All results below come from a machine-learned surrogate that estimates what the named method would give; none is a calculation or measurement. Some random noise has been added.

This section concerns a complex of a lanthanum-for-gallium substitution and the oxygen interstitial in GaSb-I, whose binding energy (positive if they attract) (between neutral defects) in estimated DFT-HSE06 is 1.22 eV.
Note on substitutional Hf adjacent to a Ti interstitial in diamond cubic silicon: pairing energy (positive means attraction) for neutral defects with estimated DFT-HSE06 is about 0.91 eV.
With the estimated DFT-r2SCAN functional, the interface segregation energy for the Nb interstitial at the interface between LaRh$_3$ and Si (111) (remark: an idealized interface) works out to about -2.6 eV.
The estimated DFT-r2SCAN functional places the interface segregation energy for substitutional Be on the Si site at the interface that Si (110) forms with SrSi (relaxed from COD 1538529) (remark: an idealized interface) at about -1.4 eV.
For the Zn (0001)-on-TiSi$_2$ (001) (C49 structure) interface carrying 4.2 atoms of H per square nanometre (remark: this method has passed no lab check, and failed one on pairs that react), the estimated r2SCAN+rVV10 relaxed interfacial work of separation is 1.30 J/m2.
The estimated DFT-r2SCAN data give the interfacial work of separation (both surfaces relaxed, impurity retained by the one that binds it more strongly) for the Rh (111)/MgO (110) (rock salt structure) interface with F at an areal density of 10.4 nm^-2 (remark: not checked against measurements) as about 2.08 J/m2.
Going by estimated DFT-r2SCAN, the segregation energy for Al on the Si sublattice at the YZn/Si (001) interface (remark: an idealized interface) should be -0.6 eV.
Method: estimated r2SCAN+rVV10; property: relaxed work of separation; structure: the Cr (110)/Si$_3$N$_4$ (10$\bar{1}$0) (β-silicon nitride structure) stack with Zr impurities at 1.4e15 cm⁻² between the layers (remark: this method failed its lab check); value: 3.1 J/m2.
Evaluating the E_bind for neutral pair from neutral constituents (> 0 is attractive) for the Zn_Ge–Ti_i center in Ge with estimated DFT-HSE06 gives 1.9 eV.
What does estimated DFT-r2SCAN give for the dopant segregation energy (positive if the dopant prefers the semiconductor interior to every interface site) of a single C interstitial at the interface of Si (001) with an overlayer of a-Ga$_{0.7}$La$_{0.3}$O$_{1.5}$ (remark: an idealized interface; a learned potential made the glass)? -0.5 eV.
The estimated DFT-r2SCAN data give the relaxed film-substrate work of separation for the Pb (111)/Sr-terminated SrVO$_3$ (001) (cubic perovskite structure) stack with C at a coverage of 0.44 ML between the layers (remark: not checked against measurements) as 0.22 J/m2.
For Cu on Si's site next to interstitial Pt in zinc-blende SiGe (F-43m, an ordered alloy), estimated DFT-HSE06 gives the pair binding energy (neutral pair from neutral constituents, energy cost of separating the pair) as about 1.8 eV.
The estimated DFT-r2SCAN data give the dopant segregation energy (positive if the dopant prefers the semiconductor interior to every interface site) for a single Al atom replacing Si at the Hf (hcp)/Si (001) interface (remark: an idealized interface) as -1.2 eV.
